Estimates, from a fitted model

Columns: ML-estimated direct gap E_g^d [eV]; ML-estimated highest phonon frequency [cm⁻¹]
CdC2N4H8Te2Br2 (Pmn21), 3.7 3200
Rb3MnGa5Cl20, 5.4 400
Cs3AgAs4O8, 3.4 810
BTe2, 1.5 680
DyAgSe2, 2.0 190
Ca2NbBiO6, 3.7 780
Na2Cr2SeS3, 2.1 340
Cu3Ir6WS14, 0.65 430